Machine-learning estimates, not calculations

| formula | theory | remark | result |
|---|---|---|---|
| yttrium(0001)/hafnium nitride (001) | ML-r2SCAN+rVV10 | this method has passed no lab check, and failed one on pairs that react | interface separation energy 2.56 J m⁻² |
| VNi3(101)/sodium chloride (100) stack | ML-r2SCAN+rVV10 | this method failed a lab check: work of separation | work of separation per unit area 0.98 J m⁻² |
| sodium(111)/AlGaAs2(100) [zincblende (110)] stack | ML-r2SCAN+rVV10 | this method failed a lab check: work of separation | work of separation per unit area 0.86 J m⁻² |
| aluminum antimonide (110)/MgSe2(100) stack | ML-r2SCAN+rVV10 | - | work of separation per unit area 0.48 J m⁻² |
| nickel diantimonide (101)/platinum digermanide (101) stack | ML-r2SCAN+rVV10 | - | work of separation per unit area 1.96 J m⁻² |
| Co2Al9(001)/lanthanum monoselenide (100) stack | ML-r2SCAN+rVV10 | - | work of separation per unit area 1.69 J m⁻² |
| Cu2SnTe3(010)/argon(100) stack | ML-r2SCAN+rVV10 | this method failed a lab check: work of separation | work of separation per unit area 0.15 J m⁻² |
| KPrO2(10-14)/zirconium trisulfide (001) stack | ML-r2SCAN+rVV10 | - | work of separation per unit area 0.6 J m⁻² |
| Fm-3m Rh(111) on C2/c VS4(11-1) | ML-r2SCAN+rVV10 | this method failed a lab check: work of separation | work of separation per unit area 1.99 J m⁻² |
| Im-3m Cs(110) on Fd-3m ZrMo2(110) | ML-r2SCAN+rVV10 | - | work of separation per unit area 0.89 J m⁻² |
| lanthanum(001)/pentatungsten trisilicide (101) | ML-r2SCAN+rVV10 | this method has passed no lab check, and failed one on pairs that react | interface separation energy 3.29 J m⁻² |
| barium ditelluride (101)/lithium cyanamide (100) stack | ML-r2SCAN+rVV10 | - | work of separation per unit area 0.44 J m⁻² |
| silver(100)/ytterbium(111) stack | ML-r2SCAN+rVV10 | - | work of separation per unit area 2.1 J m⁻² |
| tetragonal yttrium disilicide (001)/hexagonal zinc sulfide (10-10) stack | ML-r2SCAN+rVV10 | this method failed a lab check: work of separation | work of separation per unit area 0.77 J m⁻² |
| titanium disilicide (001) (Cmcm)/BaNb7O9(001) stack | ML-r2SCAN+rVV10 | - | work of separation per unit area 1.28 J m⁻² |
| CoSn(20-21)/Ta2Ni(101) stack | ML-r2SCAN+rVV10 | - | work of separation per unit area 4.16 J m⁻² |